Values estimated by a neural network for known or invented materials

When a HfZn2 contact on InGaAs2(001) is calculated with ML-r2SCAN meta-GGA, the interface energy E_int is 0.24 J/m2.